According to ML-r²SCAN+rVV10, Ag2Br2Cl4Pu (space group C2/m, #12) has an energy separation to the next valence band of the same spin of 0.072 eV. At the ML-r²SCAN shifted to the HSE06 gap+SOC level, Bi2S4Sr3Te2 (space group R-3m, #166) shows a real refractive index (589 nm) of 3.68. At the ML-r²SCAN+rVV10 level, the Au (111)/Hf-terminated HfB2 (0001) (aluminium diboride structure) interface (remark: this method failed a lab check) shows a work of adhesion W_ad (at most 2γ_metal) of 2.49 J/m^2. According to ML-r2SCAN meta-GGA, Hf2Mo2Ni (space group Cmmm) has a real part of the dielectric constant at a wavelength of 633 nm of -0.1.